{"formula": "TlScCl4", "sg": "P2/c", "xc": "ML-HSE06", "estimated band gap [eV]": 4.42}
{"formula": "RbCs4Cl5 (rubidium cesium chloride)", "sg": "C2/m", "xc": "ML-HSE06", "estimated band gap [eV]": 6.26}
{"formula": "P2SO6", "sg": "P21212", "xc": "ML-HSE06", "estimated band gap [eV]": 6.47}
{"formula": "CsTlCrCl6 (cesium thallium chromium chloride)", "sg": "P312", "xc": "ML-HSE06", "estimated band gap [eV]": 1.06}